Estimates, from a fitted model

Cr3Co3Ni3Pt intermetallic: ML-estimated indentation hardness = 5.1 GPa
cesium tantalum selenide (CsTaSe3): ML-estimated indentation hardness = 3.1 GPa
Ag2CdGeSe4: ML-estimated indentation hardness = 1.4 GPa
vanadium magnesium arsenide (V0.92Mg0.08As): ML-estimated indentation hardness = 5.4 GPa